Approximate values from a learned model for possibly hypothetical materials (not calculations):

Task: estimate the ML-r2SCAN+rVV10 result for Ru(10-11)/GaSb(100) (remark: this method failed a lab check).
Answer: work of separation (WoS) 3.25 J/m²

Q: What does an ML model of the study of a defect (r2SCAN, against HSE06's band edges) give for the hydrogen interstitial in scandium tantalate [P2/c] (remark: further charges may be stable)?
A: The defect formation energy E_f (EF at midgap, most favorable chemical potentials) is 0.48 eV.

Task: estimate the ML-DFT (r2SCAN) result for Ti2V12Ni10Rh [P4/mmm].
Answer: formation energy -0.22 eV/atom

Q: What does ML-r2SCAN+rVV10 give for BeAl5Zn5GaSeS13 [P-1]?
A: The direction-averaged phonon thermal conductivity of the isotopically pure crystal at 300 K from the Boltzmann transport equation with r2SCAN is 4.5 W m-1 K-1.

Task: estimate the ML-DFT (r2SCAN) result for VFeSn2 [I4mm].
Answer: predicted band-gap energy 0.00 eV

Q: What does ML-r2SCAN+rVV10 with HSE06 band edges give for the 1L BiOCl/Cr(100) interface (remark: this method failed a lab check)?
A: The n-type Schottky barrier height is -0.39 eV.

Q: What does ML-r2SCAN+rVV10 give for C10H14N2O3 [P-1]?
A: The mh* is 8.9 mₑ.

Task: estimate the ML-r2SCANh result for Zn8WSe7O32 [C2].
Answer: predicted band-gap energy 3.94 eV

Task: estimate the ML-hybrid DFT (HSE06) result for RuAlAs4 [Pc] (remark: without LO-TO splitting).
Answer: highest-frequency Γ mode without LO–TO splitting 364 cm^-1

Q: What does ML-DFT (r2SCAN) give for one tin and one platinum atom with their lattice sites swapped in PtSn [Pm-3m] (charge: 0)?
A: The energy cost of swapping two nearby atoms is 1.20 eV.

Q: What does ML-DFT (r2SCAN) give for crystalline PdAl on amorphous HfO2 (remark: a learned potential made the glass)?
A: The unrelaxed work of separation is 1.88 J/m².

Task: estimate the ML-r2SCAN+D3 result for a-Ge17Si5Se24S54 (remark: a learned potential made the glass).
Answer: predicted Eg excluding tail states 2.21 eV

Q: What does ML-r2SCAN+rVV10 give for a Co(0001)/Li-ended LiAlO2(101) stack (remark: this method failed a lab check)?
A: The interfacial cleavage energy is 0.78 J/m².

Task: estimate the ML-r2SCAN+U result for Li3Mn(CO3)3 [Amm2].
Answer: formation energy -1.90 eV/atom

Q: What does ML-r2SCAN+rVV10 give for YGe(001)/cubic TaN(100) (remark: this method failed a lab check)?
A: The work of separation (WoS) is 1.73 J/m².

Q: What does ML-r2SCAN with HSE06's shift give for amorphous 39.1P2O5·49.6SiO2·11.3Al2O3 (remark: a learned potential made the glass; this method failed a lab check)?
A: The predicted optical gap E_opt from Tauc extrapolation is 7.60 eV.